Q: What does ML-r2SCAN+U give for Mg3V10Cu2Si3O33 [P21]?
A: The bulk modulus B is 77 GPa.